Note: every value here is a machine-learned estimate of the named method's result; none was calculated or measured. Some random noise has been added.

Question: For sulfur substituting for Ge at the interface of In on Ge(111) (remark: an idealized interface), what is the segregation energy (best interface site versus semiconductor bulk, negative values favour pile-up) in ML-estimated r2SCAN meta-GGA? Answer: about -1.8 eV.
If ML-estimated r2SCAN meta-GGA is used for the Sr/Si(001) interface with aluminum substituting for Si (remark: an idealized interface), the resulting dopant segregation energy is -0.6 eV.
For the Eb for neutral pair from neutral constituents (isolated defects minus complex) for the (Cl_i + W_i) complex in wurtzite beryllia (P6_3mc), the ML-estimated HSE06 hybrid DFT value is about 5.7 eV.
Turning to a single carbon interstitial in the interfacial region of Yb (fcc)/Si(111) (remark: an idealized interface), the ML-estimated r2SCAN meta-GGA best-site segregation energy (interface minus semiconductor interior) amounts to -0.5 eV.
